Rb$_{2}$Ag$_{4}$O$_{3}$ in C2/m, #12, point defect Rb$_{\mathrm{i}}$, Δμ at the growth limit of lowest defect ΔH$_{f}$
functional: ML-r²SCAN with HSE06 band edges
remark: further charges may be stable
formation energy with Fermi level in mid gap: 1.60 eV

GaSb$_{0.625}$As$_{0.375}$/AlSb$_{0.625}$As$_{0.375}$ heterojunction on InAs$_{0.5}$P$_{0.5}$(001)
functional: ML-HSE06 with spin–orbit coupling
remark: this method failed a lab check
hole barrier from the first layer into the second: 0.48 eV

Lu$_{7}$GaNb$_{24}$O$_{72}$ in P1, #1
functional: ML-GGA-PBEsol
formation energy: -2.86 eV per atom

interface between Sc$_{5}$Pb$_{3}$ and ZnO(10$\bar{1}$0)
functional: ML-r²SCAN with HSE06 band edges
remark: this method failed a lab check
electron barrier: -0.32 eV